Predictions of a model fitted to DFT for materials that may not exist (not calculations):

[ML-r2SCAN meta-GGA] Mg2Sr3Zn (P4/mmm, No. 123): interband ε2 (3 eV) = 4.50
[ML-r2SCAN meta-GGA] Cu4In2SnSr (R-3m, No. 166): interband ε2 (3 eV) = 10.9
[ML-r2SCAN meta-GGA] NpTiMn4Ga3 (Cm): interband ε2 (3 eV) = 15.1
[ML-r2SCAN meta-GGA] Cd7Pb2Rh2Zr4 (P4/mmm, No. 123): interband ε2 (3 eV) = 15.8